Surrogate-model predictions

Compound	Method	Remark	Result
film of P6₃/mmc Ti₂AlC(0001) on F4̄3m BeTe(111)B	ML-r2SCAN+rVV10	this method failed a lab check: work of separation	separation work 2.33 J m-2
Hf-terminated SrHfO₃(101)/Y(0001) interface	ML-r2SCAN+rVV10	this method failed a lab check: a work of adhesion's change between two substrates	ideal work of separation (W_sep) 1.79 J m-2
film of R3̄m KLuS₂(101̄4) on F4̄3m CdSe(110)	ML-r2SCAN+rVV10	-	separation work 0.54 J m-2
film of Fm3̄m Pt(110) on P3̄m1 CaCd₂P₂(101̄1)	ML-r2SCAN+rVV10	this method failed a lab check: work of separation	separation work 2.95 J m-2
film of Ibam Na₃AgO₂(110) on Fm3̄m SrS(100)	ML-r2SCAN+rVV10	-	separation work 0.64 J m-2
film of R3̄m Bi(0001) on P3̄m1 HfSe₂(0001)	ML-r2SCAN+rVV10	this method failed a lab check: work of separation	separation work 0.35 J m-2
F-43m ZnTe(110) on R-3m KPrO2(10-14)	ML-r2SCAN+rVV10	-	separation work 0.44 J m-2
film of Fm3̄m TaC(100) on I4₁/a CaMoO₄(001)	ML-r2SCAN+rVV10	this method failed a lab check: work of separation	separation work 1.41 J m-2